Surrogate-model predictions

According to ML-estimated r2SCAN+rVV10, I4/mcm Co2B(101) on Pm-3m Pd3Sn(100) has a work of interfacial separation of 3.7 J m-2.

According to ML-estimated r2SCAN+rVV10, Fm-3m KI(110) on R3m GeTe(11-20) has a work of interfacial separation of 0.3 J m-2.

At the ML-estimated r2SCAN+rVV10 level, a cubic YH2(110)/hexagonal Dy(10-10) stack shows a work of interfacial separation of 1.8 J m-2.

According to ML-estimated r2SCAN+rVV10, a cubic Cu3Au(111)/hexagonal TiB2(0001) stack has a work of interfacial separation of 4.3 J m-2.

According to ML-estimated r2SCAN+rVV10, I4/mcm Ir3Si(110) on Pbam Y4C5(100) has a work of interfacial separation of 3.3 J m-2.

According to ML-estimated r2SCAN+rVV10, a cubic KHgF3(100)/zircon-type ZrSiO4(110) stack has a work of interfacial separation of 1.8 J m-2.

At the ML-estimated r2SCAN+rVV10 level, a tetragonal Zr2Si(101)/bcc V(110) stack shows a work of interfacial separation of 3.8 J m-2.

At the ML-estimated r2SCAN+rVV10 level, an AuCu3-type TmIn3(100)/cubic CdTe(100) stack (remark: this method failed a lab check: work of separation) shows a work of interfacial separation of 1.2 J m-2.

At the ML-estimated r2SCAN+rVV10 level, a fcc Co(110)/cubic LaNi2(110) stack shows a work of interfacial separation of 3.9 J m-2.

At the ML-estimated r2SCAN+rVV10 level, Pnnm Pd2B(010) on Ia-3 La2O3(110) (remark: this method failed a lab check: work of separation) shows a work of interfacial separation of 1.3 J m-2.

At the ML-estimated r2SCAN+rVV10 level, a hexagonal Pt2B(0001)/cubic ScPt3(111) stack shows a work of interfacial separation of 3.7 J m-2.

According to ML-estimated r2SCAN+rVV10, a cubic YZn(111)/bcc K(111) stack has a work of interfacial separation of 0.9 J m-2.